MgF2 [Fm-3m]
functional: ML-r2SCAN meta-GGA
effective mass of the electron polaron: 1.17 m_0

PbTi2O6 [P-31m]
functional: ML-r2SCAN meta-GGA
ω_LO,max at Γ: 730 1/cm

La2Ba4GeTe5Se3 [P-42m], 300 K
functional: ML-r²SCAN+rVV10
volumetric heat capacity at constant volume: 1.15 MJ/(m³ K)

In0.0625Al0.9375As0.6875P0.3125/Ge0.03125Si0.96875 interface on a (110) Ge substrate
functional: ML-HSE06 + spin-orbit coupling
predicted band gap of Si0.96875Ge0.03125: 0.88 eV